Estimated by a model fitted to DFT

β-Co (100)/TiSi (110) interface
functional: ML-predicted r2SCAN+rVV10
work of separation: 4.1 J/m²

Zr5Ge3 (10-10)/MoP (10-10) interface
functional: ML-predicted r2SCAN+rVV10
work of separation: 3.9 J/m²

Ga2Te5 (121)/Ba2ZnO3 (001) interface
functional: ML-predicted r2SCAN+rVV10
work of separation: 1.2 J/m²

Mo2B (001)/SrZn2P2 (10-11) interface
functional: ML-predicted r2SCAN+rVV10
remark: this method failed a lab check: work of separation
work of separation: 2.2 J/m²

NbBO4 (100)/HfSe2 (0001) interface
functional: ML-predicted r2SCAN+rVV10
work of separation: 0.3 J/m²

TaN (10-10) [P-6m2]/NdCd (111) interface
functional: ML-predicted r2SCAN+rVV10
work of separation: 2 J/m²

TiGa3 (112)/CdCN2 (01-12) interface
functional: ML-predicted r2SCAN+rVV10
remark: this method failed a lab check: work of separation
work of separation: 1.2 J/m²

P4/mmm TiAl(110) on Fm-3m Cu(110)
functional: ML-predicted r2SCAN+rVV10
work of separation: 3.1 J/m²

PbZrO3 (001)/CsF (100) interface
functional: ML-predicted r2SCAN+rVV10
work of separation: 1.6 J/m²

P63/mmc Ta2AlC(0001) on P-3m1 Co2AlSi2(0001)
functional: ML-predicted r2SCAN+rVV10
work of separation: 4.8 J/m²

TiPtSn (110)/MgGeAs2 (100) interface
functional: ML-predicted r2SCAN+rVV10
work of separation: 1.7 J/m²

interface between Mg (0001) and Ni2B (112) (CuAl2 type)
functional: ML-predicted r2SCAN+rVV10
remark: this method has passed no lab check, and failed one on pairs that react
work of separation: 3 J/m²

P63mc ZnO(0001)B on Pmc21 InGaN2(010) [wurtzite (10-10)]
functional: ML-predicted r2SCAN+rVV10
work of separation: 2.4 J/m²

NdZn (110)/Cu2SiS3 (010) interface
functional: ML-predicted r2SCAN+rVV10
remark: this method failed a lab check: work of separation
work of separation: 1.9 J/m²

Pd3S (001)/CsBr (110) interface
functional: ML-predicted r2SCAN+rVV10
remark: this method failed a lab check: work of separation
work of separation: 0.6 J/m²

GaAs (111)B/WS2 (0001) interface
functional: ML-predicted r2SCAN+rVV10
work of separation: 0.3 J/m²

Re (10-10)/Ti (10-11) interface
functional: ML-predicted r2SCAN+rVV10
work of separation: 5.4 J/m²

SrTiO3 (110)/cubic LaAlO3 (110) interface
functional: ML-predicted r2SCAN+rVV10
work of separation: 3.6 J/m²

As2Te3 (001)/CaIn2P2 (0001) interface
functional: ML-predicted r2SCAN+rVV10
work of separation: 1 J/m²

CoGa (110)/TiO2 (112) [I4_1/amd] interface
functional: ML-predicted r2SCAN+rVV10
remark: this method failed a lab check: work of separation
work of separation: 0.6 J/m²

CuAl (10-1)/Al (100) interface
functional: ML-predicted r2SCAN+rVV10
work of separation: 2.2 J/m²

Na (100)/Ni3N (10-11) interface
functional: ML-predicted r2SCAN+rVV10
work of separation: 1.6 J/m²

YCuO2 (11-20)/Ge (110) interface
functional: ML-predicted r2SCAN+rVV10
work of separation: 1 J/m²

P63/mmc Hf(10-11) on P63/mmc Tb(0001)
functional: ML-predicted r2SCAN+rVV10
work of separation: 2.9 J/m²